ML-r2SCAN with HSE06 band edges predicts that a Pt<sub>2</sub>Ge contact to AlGaSb<sub>2</sub>(001) (remark: this method failed a lab check) has a hole Schottky barrier of 0.32 eV. ML-r2SCAN predicts that NaZn(HfO<sub>3</sub>)(OH) (space group Pc) has a maximum TSM electromechanical coupling k² of 3.3 %. ML-r2SCAN predicts that Ba<sub>4</sub>ScIn<sub>2</sub>Sb<sub>7</sub> (space group P4<sub>1</sub>) has a Δn of 0.324. ML-r2SCAN with HSE06 band edges gives substitutional technetium on the boron site in stillwellite-type LaGeBO$_5$ (space group P3$_1$) (under the most favorable growth conditions for the defect) (remark: further charges may be stable) a charge-state +1 formation energy (E<sub>F</sub> at the VB maximum) of -1.27 eV. ML-r2SCAN with HSE06's shift predicts that amorphous W<sub>15.8</sub>Si<sub>6</sub>Li<sub>4.8</sub>P<sub>3.3</sub>O<sub>70.1</sub> (remark: a learned potential made the glass; this method failed a lab check) has an optical constant n at 633 nm of 1.750. ML-r2SCAN shifted to the HSE06 gap+SOC predicts that Bi<sub>3</sub>AlS<sub>6</sub> (space group P-6m2) has an ideal solar cell efficiency for a 0.5 μm thick absorber with direct absorption only of 23.8 %. ML-r2SCAN gives MgRuSn<sub>3</sub> (space group I4mm) an absorption cross section per particle volume (C<sub>abs</sub>/V) for a small sphere immersed in water, 400 to 700 nm of 11.5 μm²/μm³. ML-r2SCAN predicts that TlSrP<sub>3</sub>O<sub>9</sub> (space group P-6c2) has an in-plane electron effective mass m*<sub>ab</sub> of 1.32 m₀. ML-r2SCAN gives ZnV<sub>3</sub>S<sub>6</sub> (space group P6<sub>3</sub>22) a B/G of 1.50. ML-r2SCAN+SOC predicts that Cs<sub>2</sub>GaF<sub>5</sub> (space group P4/mmm) has a band gap E<sub>g</sub> including spin-orbit coupling (r2SCAN) of 6.49 eV. ML-r2SCAN gives ScHf<sub>3</sub>Zr<sub>2</sub>N<sub>6</sub> (space group C2/m) (remark: probably metallic, and in good metals electrons carry most of the heat) a κ<sub>min</sub> of 1.65 W/m-K. ML-r2SCAN predicts that TiMn<sub>2</sub>P<sub>12</sub> (space group P2/m) has a ρλ of 112 ×10⁻¹⁶ Ω m². ML-r2SCAN predicts that Al<sub>11</sub>InSb<sub>2</sub>As<sub>8</sub>P<sub>2</sub> (space group P2/c) has an electron polaron effective mass of 0.352 m₀. ML-r2SCAN gives TiMoPd (space group P4/nmm) an elastic constant C<sub>12</sub> of 151 GPa. ML-r2SCAN+U predicts that Ba<sub>2</sub>La<sub>2</sub>CoTe<sub>2</sub>O<sub>12</sub> (space group R-3) has a magnetic transition temperature (MFA) of 7.0 K. ML-r2SCAN+rVV10 with HSE06 band edges predicts that the W(110) (Im-3m)/tetragonal SnF<sub>4</sub>(001) interface (remark: this method failed a lab check) has a hole Schottky barrier of 5.34 eV.